Properties predicted by machine learning for real and hypothetical materials (not first-principles results).

- intermetallic Y3In3Pd2Ga (space group No. 189): ML-r2SCAN quasi-static Q_LSPR (−ε_1/ε_2) at 633 nm 0.12
- Ag12La3Pt14Sc15Te12 (space group No. 156): ML-r2SCAN quasi-static Q_LSPR (−ε_1/ε_2) at 633 nm 0.01
- intermetallic Pd2MnGa (space group No. 139): ML-r2SCAN quasi-static Q_LSPR (−ε_1/ε_2) at 633 nm 0.14
- intermetallic Ta12Cr (space group No. 166): ML-r2SCAN quasi-static Q_LSPR (−ε_1/ε_2) at 633 nm 0.03
- LaPtZn (space group Pnma): ML-r2SCAN quasi-static Q_LSPR (−ε_1/ε_2) at 633 nm 0.22
- magnesium palladium copper boride (MgPd2CuB) (space group No. 123): ML-r2SCAN quasi-static Q_LSPR (−ε_1/ε_2) at 633 nm 0.26
- Li3Zr4Ag (space group P2/m): ML-r2SCAN quasi-static Q_LSPR (−ε_1/ε_2) at 633 nm 0.21
- Zr2MgAg2 (space group P4/mbm): ML-r2SCAN quasi-static Q_LSPR (−ε_1/ε_2) at 633 nm 0.18
- magnesium iron cobalt germanide (Mg14Fe5Co23Ge14) (space group No. 174): ML-r2SCAN quasi-static Q_LSPR (−ε_1/ε_2) at 633 nm 0.10
- Mo2Si5Ta4V2 (space group No. 123): ML-r2SCAN quasi-static Q_LSPR (−ε_1/ε_2) at 633 nm 0.07
- intermetallic TaRh5In4 (space group No. 123): ML-r2SCAN quasi-static Q_LSPR (−ε_1/ε_2) at 633 nm 0.10
- intermetallic Pt2Ag3Au (space group No. 65): ML-r2SCAN quasi-static Q_LSPR (−ε_1/ε_2) at 633 nm 0.50
- Ag3In3Pt6Sc4Th2 (space group No. 25): ML-r2SCAN quasi-static Q_LSPR (−ε_1/ε_2) at 633 nm 0.04
- Ca5Sc5Co4Ir2Pd4 (space group P3m1): ML-r2SCAN quasi-static Q_LSPR (−ε_1/ε_2) at 633 nm 0.16
- intermetallic NbCu6Ga4 (space group No. 187): ML-r2SCAN quasi-static Q_LSPR (−ε_1/ε_2) at 633 nm 0.17
- Ag7Si3Zn2 (space group No. 139): ML-r2SCAN quasi-static Q_LSPR (−ε_1/ε_2) at 633 nm 0.61
- intermetallic Ba3Rh4Ni4 (space group No. 217): ML-r2SCAN quasi-static Q_LSPR (−ε_1/ε_2) at 633 nm 0.27
- Dy3PdO (space group Cmcm): ML-r2SCAN quasi-static Q_LSPR (−ε_1/ε_2) at 633 nm 0.29
- intermetallic CaPd6Sc5 (space group No. 65): ML-r2SCAN quasi-static Q_LSPR (−ε_1/ε_2) at 633 nm 0.97
- intermetallic Ti3V7 (space group No. 12): ML-r2SCAN quasi-static Q_LSPR (−ε_1/ε_2) at 633 nm 0.02
- Ge2RuWY3Zn2 (space group No. 12): ML-r2SCAN quasi-static Q_LSPR (−ε_1/ε_2) at 633 nm 0.00
- CaYNi4Rh2 (space group P-6m2): ML-r2SCAN quasi-static Q_LSPR (−ε_1/ε_2) at 633 nm 0.27
- titanium tantalum boride (TiTa2B6) (space group No. 191): ML-r2SCAN quasi-static Q_LSPR (−ε_1/ε_2) at 633 nm 0.62
- intermetallic IrPdAl2 (space group No. 225): ML-r2SCAN quasi-static Q_LSPR (−ε_1/ε_2) at 633 nm 0.68